- (131)-oriented SSiTa surface (Cmcm): an ML model of the study of adsorption in HSE06+D4 (starting from r²SCAN's structures) O* adsorption energy ΔE_ads (hybrid DFT, HSE06+D4) -0.93 eV
- Cu3O6Sc (Cmmm): ML-r²SCAN+U+rVV10 elastic shear modulus 80 GPa
- ScSe3Tl3 (P2_1/m): ML-DFT-HSE06 predicted E_g 0.95 eV
- CdLi2SSiTe3 (Cm): ML-DFT-HSE06 predicted E_g 2.25 eV
- O12Rh2Sc4SrTi (P2_1): ML-PBEsol+U (remark: without LO-TO splitting) highest-frequency Γ mode without LO–TO splitting 703 cm^-1
- GdInGeS4 (P21), Al on Ge's site: ML-r²SCAN+rVV10 with HSE06 band edges (remark: further charges may be stable) ε(-1/0) − E_v 0.28 eV
- CaCoNi (I4_1/amd): ML-r²SCAN+rVV10 elastic shear modulus 38.8 GPa
- (116)-oriented SbScTi surface (I4/mmm): ML-r²SCAN+rVV10 work function 3.75 eV
- Cd2Se3Zn (Cmc2_1): ML-DFT-r2SCAN mean κ_lat at 300 K with no phonon–isotope scattering (r2SCAN phonon BTE) 4.7 W/(m K)
- AuRu/ZrO2 interface, with 2 O/nm² at the interface: ML-DFT-r2SCAN (remark: a learned potential made the glass) unrelaxed W_ad 1.72 J/m2
- monolayer ZrSe2 on Ni(111): ML-r²SCAN+rVV10 work per unit area to rigidly separate the interface 1.33 J/m2
- ordered MgTe0.25Se0.75 (R3m): ML-DFT-r2SCAN ε_elec from r2SCAN 4.46
- InMg7Pb3Se3Si3 (C2/c): ML-r²SCANh predicted E_g 0.36 eV
- a-In2O3-GeO2-ZnO (34.2 mol% In2O3 and 20.1 mol% ZnO, balance GeO2): ML-DFT-r2SCAN (remark: a learned potential made the glass) static relative permittivity 13.1
- AgCd2O8P2 (C2/m), temp. 300 K: ML-DFT-r2SCAN κ_L (isotopically pure) 2.62 W/(m K)
- (201)-oriented BaRhSb surface (P2_13): ML-RPBE RPBE adsorption energy of S -1.67 eV
- Li3HgO2F2 (C2/m): ML-DFT-HSE06 predicted E_g 2.46 eV
- cubic SrTiO3(100) deposited on orthorhombic MgB7(001): ML-r²SCAN+rVV10 (remark: this method failed a lab check) interface separation energy 2.34 J/m2
- AlPb/SiO2 interface: ML-DFT-r2SCAN (remark: a learned potential made the glass) unrelaxed W_ad 0.13 J/m2
- Sc2HfGa8 (P4/mmm), (101) surface: ML-DFT-r2SCAN work function 4.10 eV
- Ni(111)/Ta2C(0001) interface: ML-r²SCAN+rVV10 (remark: this method failed a lab check) work of interfacial separation per unit area 5.60 J/m2
- Pmn21 WTe2(001) on P63mc GaN(11-20): ML-r²SCAN+rVV10 (remark: this method failed a lab check) interface separation energy 0.40 J/m2
- NbO6SnTi (P-31c): ML-r²SCAN+U (remark: without LO-TO splitting) highest-frequency Γ mode without LO–TO splitting 710 cm^-1
- O6Ta3Ti (C2/m): ML-DFT-HSE06 static dielectric constant ε_0 18.9
- In2Ge2O7 (Fd-3m), N on O's site, in the growth that favours it most: ML-r²SCAN with HSE06 band edges (remark: further charges may be stable) formation energy with the Fermi level at midgap 2.87 eV
- FeGePd2Sr (I4mm): ML-DFT-HSE06 predicted E_g 0.00 eV
- (210)-oriented Al12O24SSr8Te surface (P-43m): ML-DFT-r2SCAN surface formation energy 1.32 J/m2
- Cd4TeS3 (I-42m), carriers: holes: ML-HSE06 with spin-orbit coupling where it matters, averaged at 300 K, over all directions direction-averaged hole mass from HSE06 0.74 m₀
- I-42d AgInS2(110) on P21/c As2S3(010): ML-r²SCAN+rVV10 with HSE06 band edges valence band discontinuity ΔE_v (positive if higher in AgInS2) 0.47 eV
- Fe5Ni2 (C2/m): ML-DFT-r2SCAN resistivity ρ at 300 K 7.2 μΩ·cm
- amorphous Si81Y19 oxynitride with 66% N: ML-r²SCAN with HSE06's shift (remark: a learned potential made the glass; this method failed a lab check) predicted E_Tauc 4.50 eV
- Ag3Hf4V (P4/mmm): ML-DFT-r2SCAN compression modulus 118 GPa